ML-r2SCAN+U+rVV10 shifted to the HSE06 gap predicts that Tl2Fe4Te2Cl21 (space group R3) has a 589 nm refractive index of 2.31.
ML-r²SCAN gives Sn4CoMn2LaO (space group #26) an A_U of 0.260.
ML-r²SCAN gives a neutral v_O center in SnSiO4 (space group #152) (O-rich conditions) a net moment change of 0.01 μB.
ML-r²SCAN gives PbSrSiO4 (space group #19) a C12 of 38 GPa.